Estimated by a model fitted to DFT

We ran ML-predicted r2SCAN+rVV10 on P-6m2 ZrTe(10-10) on F-43m GaP(110) (remark: this method failed a lab check: work of separation) and found that its work of separation (WoS) is 0.38 J m⁻².
We ran ML-predicted r2SCAN+rVV10 on orthorhombic Sr2Ge(100) deposited on trirutile ZnSb2O6(101) and found that its work of separation (WoS) is 2.72 J m⁻².
When P3121 IrGe4(10-11) on Fm-3m CoSi2(111) is calculated with ML-predicted r2SCAN+rVV10, the work of separation (WoS) is 2.3 J m⁻².
We ran ML-predicted r2SCAN+rVV10 on orthorhombic InS(100) deposited on orthorhombic Sc2Te3(001) and found that its work of separation (WoS) is 0.56 J m⁻².
When hexagonal Zr(10-11) deposited on trigonal TiTe2(0001) is calculated with ML-predicted r2SCAN+rVV10, the work of separation (WoS) is 2.02 J m⁻².
We ran ML-predicted r2SCAN+rVV10 on trigonal CaCd2P2(0001) deposited on chalcopyrite-type CuPN2(100) and found that its work of separation (WoS) is 1.85 J m⁻².
We ran ML-predicted r2SCAN+rVV10 on P6/mmm BaAg5(0001) on R-3m Bi2Te3(0001) (remark: this method failed a lab check: work of separation) and found that its work of separation (WoS) is 0.81 J m⁻².
When TiSi2(001) [Fddd] deposited on rhombohedral IrF3(01-12) is calculated with ML-predicted r2SCAN+rVV10 (remark: this method failed a lab check: work of separation), the work of separation (WoS) is 2.29 J m⁻².
When hexagonal AuSn(0001) deposited on cubic C(111) is calculated with ML-predicted r2SCAN+rVV10 (remark: this method failed a lab check: work of separation), the work of separation (WoS) is 2.54 J m⁻².
We ran ML-predicted r2SCAN+rVV10 on L12 TmIn3(111) deposited on cubic BaNbO3(111) and found that its work of separation (WoS) is 2.3 J m⁻².
We ran ML-predicted r2SCAN+rVV10 on cubic VH2(110) deposited on tetragonal PbTiO3(210) (remark: this method failed a lab check: work of separation) and found that its work of separation (WoS) is 1.93 J m⁻².
We ran ML-predicted r2SCAN+rVV10 on Pa-3 RuS2(100) on I-42m Ag2ZnSnS4(001) and found that its work of separation (WoS) is 0.78 J m⁻².
We ran ML-predicted r2SCAN+rVV10 on face-centered cubic Ac(111) deposited on orthorhombic CrSBr(001) (remark: this method failed a lab check: work of separation) and found that its work of separation (WoS) is 0.58 J m⁻².
When cubic Ca(100) deposited on cubic MgAg(111) is calculated with ML-predicted r2SCAN+rVV10, the work of separation (WoS) is 1.78 J m⁻².
When the δ-MoN-structured MoN(0001)–Mo(110) interface is calculated with ML-predicted r2SCAN+rVV10 (remark: this method has passed no lab check, and failed one on pairs that react), the interfacial cleavage energy is 4.9 J m⁻².
When the MnP-structured PdSi(011)–Pb(111) interface is calculated with ML-predicted r2SCAN+rVV10 (remark: this method has passed no lab check, and failed one on pairs that react), the interfacial cleavage energy is 1.39 J m⁻².